A fitted model's guesses for possibly hypothetical materials

Task: estimate the ML-r2SCAN+rVV10 result for RuSi(100) [P213]/NaTlO2(10-14) [R-3m] (remark: this method failed a lab check).
Answer: work of separation per unit area 2.16 J/m^2

Task: estimate the ML-r2SCAN+rVV10 result for PdCoO2(01-15) [R-3m]/GaN(10-10) [P63mc] (remark: this method failed a lab check).
Answer: work of separation per unit area 2.14 J/m^2

Task: estimate the ML-r2SCAN+rVV10 result for Fm-3m PbS(100) on P-6m2 MoP(0001) (remark: this method failed a lab check).
Answer: work of separation per unit area 2.80 J/m^2

Q: What does ML-r2SCAN+rVV10 give for I-42m NiSi3P4(102) on Pm-3m BaSnO3(110) (remark: this method failed a lab check)?
A: The work of separation per unit area is 1.91 J/m^2.